Estimated by a model fitted to DFT

Crystal	Symmetry	Case	Method	Remark	Result
wurtzite GaN	P63mc	W on Ga's site next to interstitial H	ML-HSE	shallow levels aren't counted	charge-state transition level (0/1+) under the CBM 0.55 eV
wurtzite BeO	P63mc	Sc on Be's site next to Ti on Be's site	ML-HSE	-	pairing energy (Sc_{Be} (q = 0) + Ti_{Be} (q = 0) -> (Sc_{Be}–Ti_{Be}) (q = 0), isolated defects minus complex) 1.37 eV